# Predictions of a model fitted to DFT (not simulated directly)

We ran ML-HSE06 + SOC on the In0.5Al0.125Ga0.375As/Si0.125Ge0.75Sn0.125 heterojunction, coherently strained to (001)-oriented Al0.125Ga0.875P (remark: this method failed a lab check) and found that its electron barrier from the first layer into the second is -0.05 eV.

We ran ML-HSE06 + SOC on Ge/GaAs0.4375P0.5625 on Si0.75Ge0.25(001) (remark: this method failed a lab check) and found that its electron barrier from the first layer into the second is 0.15 eV.

When the In0.8125Al0.1875As0.5625P0.4375/InxAl1−xAs (x = 0.8125) heterojunction, coherently strained to (001)-oriented Zn0.4375Cd0.5625Se is calculated with ML-HSE06 + SOC (remark: this method failed a lab check), the electron barrier from the first layer into the second is -0.20 eV.

When the Si1−xGex (x = 0.1875)/Si1−xGex (x = 0.25) heterojunction, coherently strained to (001)-oriented Ge is calculated with ML-HSE06 + SOC (remark: this method failed a lab check), the electron barrier from the first layer into the second is 0.05 eV.

We ran ML-HSE06 + SOC on the MgS/Si heterojunction, coherently strained to (001)-oriented Si0.21875Ge0.78125 (remark: this method failed a lab check) and found that its electron barrier from the first layer into the second is -0.87 eV.

When the InxGa1−xAs (x = 0.8125)/In0.3125Ga0.6875As0.25Sb0.75 heterojunction, coherently strained to (110)-oriented Al0.875Ga0.125As is calculated with ML-HSE06 + SOC (remark: this method failed a lab check), the electron barrier from the first layer into the second is 0.31 eV.

We ran ML-HSE06 + SOC on the Zn0.5Cd0.5Se0.9375Te0.0625/Al0.5Ga0.5As0.375Sb0.625 heterojunction, coherently strained to (001)-oriented InAs (remark: this method failed a lab check) and found that its electron barrier from the first layer into the second is 0.65 eV.

When the AlxGa1−xN (x = 0.1875)/InxAl1−xN (x = 0.3125) heterojunction, coherently strained to (10−10)-oriented Al0.1875Ga0.8125N is calculated with ML-HSE06 + SOC (remark: this method failed a lab check), the electron barrier from the first layer into the second is -0.42 eV.

We ran ML-HSE06 + SOC on the GaAs1−xPx (x = 0.4375)/Hg0.125Zn0.6875Cd0.1875Se heterojunction, coherently strained to (110)-oriented InP (remark: this method failed a lab check) and found that its electron barrier from the first layer into the second is -0.07 eV.

We ran ML-HSE06 + SOC on the InxGa1−xSb (x = 0.5)/InxAl1−xAs (x = 0.0625) heterojunction, coherently strained to (001)-oriented GaAs0.9375P0.0625 (remark: this method failed a lab check) and found that its electron barrier from the first layer into the second is 0.28 eV.

We ran ML-HSE06 + SOC on In0.25Ga0.75As/MgS0.8125Se0.1875 on GaAs(001) (remark: this method failed a lab check) and found that its electron barrier from the first layer into the second is 0.76 eV.

When the GaAs/In0.625Al0.25Ga0.125As heterojunction, coherently strained to (001)-oriented InP is calculated with ML-HSE06 + SOC (remark: this method failed a lab check), the electron barrier from the first layer into the second is -0.03 eV.

We ran ML-HSE06 + SOC on the InxGa1−xAs (x = 0.3125)/GaN heterojunction, coherently strained to (001)-oriented GaAs (remark: this method failed a lab check) and found that its electron barrier from the first layer into the second is 0.42 eV.

When the InxAl1−xN (x = 0.1875)/Mg0.375Cd0.125Zn0.5O heterojunction, coherently strained to (0001)-oriented ZnO is calculated with ML-HSE06 + SOC (remark: this method failed a lab check), the electron barrier from the first layer into the second is -0.55 eV.

When the GaSb/MgSe1−xTex (x = 0.0625) heterojunction, coherently strained to (001)-oriented InP is calculated with ML-HSE06 + SOC (remark: this method failed a lab check), the electron barrier from the first layer into the second is 0.07 eV.

We ran ML-HSE06 + SOC on the Zn0.3125Mg0.6875S0.625Se0.375/HgxZn1−xSe (x = 0.0625) heterojunction, coherently strained to (001)-oriented Si0.5Ge0.5 (remark: this method failed a lab check) and found that its electron barrier from the first layer into the second is -0.44 eV.

We ran ML-HSE06 + SOC on HgSe/Cd0.5625Mg0.4375Se0.3125Te0.6875 on CdTe(001) (remark: this method failed a lab check) and found that its electron barrier from the first layer into the second is 1.61 eV.

When the Si1−xGex (x = 0.34375)/GaP1−xSbx (x = 0.3125) heterojunction, coherently strained to (001)-oriented Si0.375Ge0.625 is calculated with ML-HSE06 + SOC (remark: this method failed a lab check), the electron barrier from the first layer into the second is 0.53 eV.

We ran ML-HSE06 + SOC on the In0.375Al0.625As0.75Sb0.25/ZnxCd1−xS (x = 0.8125) heterojunction, coherently strained to (110)-oriented Si (remark: this method failed a lab check) and found that its electron barrier from the first layer into the second is 0.23 eV.

When the Ge1−xSnx (x = 0.0625)/GaAs1−xSbx (x = 0.3125) heterojunction, coherently strained to (001)-oriented InP is calculated with ML-HSE06 + SOC (remark: this method failed a lab check), the electron barrier from the first layer into the second is 0.22 eV.

When the MgxZn1−xO (x = 0.375)/GaN heterojunction, coherently strained to (0001)-oriented GaN is calculated with ML-HSE06 + SOC (remark: this method failed a lab check), the electron barrier from the first layer into the second is -0.18 eV.

We ran ML-HSE06 + SOC on the CdS/InxGa1−xSb (x = 0.1875) heterojunction, coherently strained to (001)-oriented InP (remark: this method failed a lab check) and found that its electron barrier from the first layer into the second is 0.63 eV.

We ran ML-HSE06 + SOC on the Si1−xGex (x = 0.40625)/CdxMg1−xS (x = 0.625) heterojunction, coherently strained to (001)-oriented Si (remark: this method failed a lab check) and found that its electron barrier from the first layer into the second is -0.18 eV.

We ran ML-HSE06 + SOC on the GaSb/InAs1−xPx (x = 0.8125) heterojunction, coherently strained to (110)-oriented InP (remark: this method failed a lab check) and found that its electron barrier from the first layer into the second is -0.45 eV.

We ran ML-HSE06 + SOC on the In0.5Al0.5As0.9375P0.0625/ZnxMg1−xTe (x = 0.875) heterojunction, coherently strained to (001)-oriented In0.625Ga0.375As (remark: this method failed a lab check) and found that its electron barrier from the first layer into the second is 0.85 eV.

We ran ML-HSE06 + SOC on the InxGa1−xAs (x = 0.875)/InxAl1−xAs (x = 0.0625) heterojunction, coherently strained to (001)-oriented InAs (remark: this method failed a lab check) and found that its electron barrier from the first layer into the second is 0.86 eV.

When the In0.25Ga0.75As0.4375P0.5625/AlxGa1−xAs (x = 0.875) heterojunction, coherently strained to (110)-oriented AlP0.6875Sb0.3125 is calculated with ML-HSE06 + SOC (remark: this method failed a lab check), the electron barrier from the first layer into the second is 0.17 eV.

When InP0.375Sb0.625/Hg0.6875Zn0.0625Cd0.25Te on Al0.625Ga0.375Sb(001) is calculated with ML-HSE06 + SOC (remark: this method failed a lab check), the electron barrier from the first layer into the second is -0.17 eV.

We ran ML-HSE06 + SOC on the InxGa1−xSb (x = 0.125)/Al0.375Ga0.625As0.375Sb0.625 heterojunction, coherently strained to (110)-oriented GaSb (remark: this method failed a lab check) and found that its electron barrier from the first layer into the second is -0.12 eV.

We ran ML-HSE06 + SOC on the In0.6875Al0.3125As0.375Sb0.625/InAs heterojunction, coherently strained to (001)-oriented AlP0.3125Sb0.6875 (remark: this method failed a lab check) and found that its electron barrier from the first layer into the second is -0.79 eV.

When the InxGa1−xAs (x = 0.625)/Hg0.1875Cd0.8125S0.8125Te0.1875 heterojunction, coherently strained to (001)-oriented InP is calculated with ML-HSE06 + SOC (remark: this method failed a lab check), the electron barrier from the first layer into the second is 0.00 eV.

We ran ML-HSE06 + SOC on the MgS1−xSex (x = 0.875)/InP heterojunction, coherently strained to (110)-oriented AlAs0.25Sb0.75 (remark: this method failed a lab check) and found that its electron barrier from the first layer into the second is -0.86 eV.